ML-r²SCAN gives Li4ON2 [P4/mmm] a K_0 of 66 GPa.

ML-r²SCAN+rVV10 gives AgSbSeS [P63/m] a K_0 of 27.0 GPa.

ML-r²SCAN predicts that BeSi4B6Pd4 [C2/c] has a K_0 of 168 GPa.

ML-r²SCAN+rVV10 predicts that Ba4 Pd1 Rh1 [No. 128] has a K_0 of 19.7 GPa.

ML-r²SCAN gives La6In5Sn [Immm] a K_0 of 50.3 GPa.

ML-r²SCAN+U predicts that Co2 H3 In1 O10 Ru2 [No. 12] has a K_0 of 133 GPa.

ML-r²SCAN gives La1 Mg5 [No. 216] a K_0 of 38.8 GPa.

ML-r²SCAN+rVV10 predicts that C1 Zr9 [No. 7] has a K_0 of 102 GPa.

ML-r²SCAN gives Ca2Y2O5 [Cmcm] a K_0 of 124 GPa.

ML-r²SCAN+rVV10 gives H2 O5 Sr1 V2 [No. 4] a K_0 of 100 GPa.

ML-GGA-PBEsol gives Ge2 Ni8 P1 [No. 123] a K_0 of 216 GPa.

ML-r²SCAN gives Ca1 In8 Ni1 Pt3 Y3 [No. 62] a K_0 of 87 GPa.